formula  symmetry  case  theory  result
Ba₂YInS₅ (0001)  #157  from the bulk band edges  ML-HSE  ionization energy 5.57 eV
ZnSnP₂  #122  Znᵢ diffusion, ion charge: 2, path: the easiest  ML-r²SCAN+rVV10 on a learned potential's paths  migration barrier 0.55 eV